{"compound": "BaNi2As2", "space_group": "I4/mmm, tetragonal", "method": "ML-DFT-r2SCAN", "Debye temperature ΘD based on the mean phonon frequency ⟨ω⟩ [K]": 269}